GeMn (Fd-3m, #227), neutral Ge-site vacancy, Ge-rich conditions by ML-DFT (r2SCAN) -> formation energy 1.1 eV
LiGeSbTe3 (P3m1, #156) by ML-DFT (r2SCAN) -> formation energy -0.3 eV/atom
La10Al15Mo2Pt20W3 (Amm2) by ML-DFT (r2SCAN) -> plasma frequency 2.0 eV
amorphous Ga15Sb12S64Te9 by ML-r²SCAN+D3 (remark: a learned potential made the glass) -> formation energy -0.3 eV/atom